Estimates, from a fitted model

# ML-estimated elastic constant C12 [GPa]; ML-estimated atomic volume Ω [Å³ per atom]
TaNbVIn₈Au₁₈, 103, 18.21
ILaTe (P4/nmm), 25.2, 36.6
cerium indium sulfide (CeIn₅S) (P4/mmm), 32.4, 25.3
Na₆Al₂SC₄O₁₆, 34.7, 11.98
Fe₀.₇₆Mn₀.₂₄ intermetallic, 110, 11.95
Fe₂.₉₂₅Ca₀.₀₀₅₇Ba₀.₀₇₅₃Mg₀.₀₆₉Al₁.₉Si₃O₁₂, 111, 9.66
Nd₃GdSi₄O₁₄, 80, 12.81
Cu₂SnW intermetallic, 142, 14.78
Mn3Ga2(SiO4)3, 115, 10.16
Ni₃Sb₆.₃Nb₀.₇, 61, 20.1
Fe₀.₅Ir₃.₅ intermetallic, 222, 13.95
FeCuNi, 131, 11.66
Y₃Sn intermetallic, 35.9, 29.1
F₂, 3.57, 15.15
Ge₀.₉Sb₀.₁, 39.5, 22.7
Te₀.₆Ni₀.₄, 55, 21.1
Cd₀.₉₆Ni₀.₀₄ intermetallic, 43.3, 21.1
praseodymium samarium boride (Pr₀.₉₉Sm₀.₀₁B₅.₈₇), 30.7, 10.09
EuIrSeS₂, 52, 20.6
PbSe0.8O0.2, 23.4, 26.8
Cu₀.₉Li₀.₁ intermetallic, 83, 11.89
Pt₅.₂Rh₀.₈ intermetallic, 238, 14.90
V₀.₄Mo₀.₆ intermetallic, 155, 14.79
Cd(HS)₂, 21.2, 18.09